A fitted model's guesses for real and hypothetical materials (not calculations).

crystal; theory; remark; tensile modulus [GPa]
amorphous B₉C₁₂Si₇₉ (ρ = 2.531 g/cm³); ML-r2SCAN+rVV10; a learned potential made the glass; 146
amorphous W46Ti54; ML-r²SCAN; "a learned potential made the glass; the modulus is about 15% above a fully relaxed glass's"; 126
amorphous Ta78La22 oxynitride with 43% N; ML-r2SCAN+rVV10; a learned potential made the glass; 118
amorphous HfO₂-Ta₂O₅-Bi₂O₃ (molar ratio 81.7:14.2:4.1); ML-r2SCAN+rVV10; a learned potential made the glass; 129
amorphous SiO₂-B₂O₃-BaO (molar ratio 78.3:8.7:13); ML-r2SCAN+rVV10; a learned potential made the glass; 50.7
amorphous Si₀.₉₁Zr₀.₀₉O₁.₈₃N₀.₁₂; ML-r2SCAN+rVV10; a learned potential made the glass; 76
amorphous In₆₈Hf₂₂B₁₀ (ρ = 2.183 g/cm³); ML-r2SCAN+rVV10; a learned potential made the glass; 68
amorphous TeO₂-doped TiO₂ (19 mol% TeO₂); ML-r2SCAN+rVV10; a learned potential made the glass; 96
amorphous Se₄₆Sb₃₆Ge₁₈; ML-r2SCAN+rVV10; a learned potential made the glass; 24.1
amorphous In69Sn25Ga6 oxide; ML-r2SCAN+rVV10; a learned potential made the glass; 113
amorphous Ga₃₆Te₃₅Ge₂₉; ML-r2SCAN+rVV10; a learned potential made the glass; 50.3
amorphous Ge33In24Sb16Se27; ML-r2SCAN+rVV10; a learned potential made the glass; 43.1
amorphous Zr56Hf27Y17 oxide; ML-r2SCAN+rVV10; a learned potential made the glass; 138
amorphous B₂O₃-MgO-WO₃-GeO₂ (molar ratio 22.7:35.6:20.9:20.9); ML-r2SCAN+rVV10; a learned potential made the glass; 58
amorphous B46C16N29H9 at 2.313 g/cm³; ML-r2SCAN+rVV10; a learned potential made the glass; 235
amorphous Ge33P19S28Se20; ML-r2SCAN+rVV10; a learned potential made the glass; 27.0
amorphous GeO₂-CaO (molar ratio 91:9); ML-r2SCAN+rVV10; a learned potential made the glass; 51.0
amorphous In₂O₃-ZnO-Al₂O₃ (molar ratio 46:38.7:15.3); ML-r2SCAN+rVV10; a learned potential made the glass; 108
amorphous Mo39Ga33W28 oxide; ML-r2SCAN+rVV10; a learned potential made the glass; 39.9
amorphous As₅₄S₄₆; ML-r2SCAN+rVV10; a learned potential made the glass; 16.4
amorphous B₄₁Fe₃₇Co₁₂La₁₀; ML-r²SCAN; "a learned potential made the glass; the modulus is about 15% above a fully relaxed glass's"; 148
amorphous ZrO₂-BaO-Nb₂O₅ (molar ratio 64.4:24.4:11.1); ML-r2SCAN+rVV10; a learned potential made the glass; 90
amorphous Ca42Si34Al24 oxide; ML-r2SCAN+rVV10; a learned potential made the glass; 79
amorphous Hf48Si33Zr19 oxide; ML-r2SCAN+rVV10; a learned potential made the glass; 111
amorphous Hf₀.₆₂La₀.₂₂Si₀.₁₆O₁.₃₃N₀.₃₇; ML-r2SCAN+rVV10; a learned potential made the glass; 122
amorphous SiO₂-B₂O₃-In₂O₃-Al₂O₃ (molar ratio 71:12.3:11.6:5.2); ML-r2SCAN+rVV10; a learned potential made the glass; 62
amorphous Nb₂O₅-B₂O₃ (molar ratio 60:40); ML-r2SCAN+rVV10; a learned potential made the glass; 57
amorphous SnO₂-SiO₂-GeO₂ (molar ratio 61:21:18); ML-r2SCAN+rVV10; a learned potential made the glass; 92
amorphous W₄₈B₄₃Ta₉; ML-r²SCAN; "a learned potential made the glass; the modulus is about 15% above a fully relaxed glass's"; 306
amorphous Nb₂O₅-GeO₂-MgO (molar ratio 29:43.9:27.1); ML-r2SCAN+rVV10; a learned potential made the glass; 75
amorphous Hf46Mo20Zr17Si17 oxide; ML-r2SCAN+rVV10; a learned potential made the glass; 99
amorphous Ta81Hf7Zr6P6 oxide; ML-r2SCAN+rVV10; a learned potential made the glass; 92